Estimates for ideal, clean interfaces

- Pmc21 AlInN2(100) [wurtzite (11-20)] on P21/m ZrSe3(001): estimated r2SCAN+rVV10 work of separation 0.47 J/m²
- NiAl (110) on top of Si-terminated Mo3Si (110) (A15 type): estimated r2SCAN+rVV10 (remark: this method has passed no lab check, and failed one on pairs that react) work of separation 3.06 J/m²